# Values estimated by a neural network for possibly hypothetical materials (not calculations)

When Al2Pt4PdY(011) surface [No. 71] is calculated with ML-r2SCAN, the work function Φ is 4.37 eV.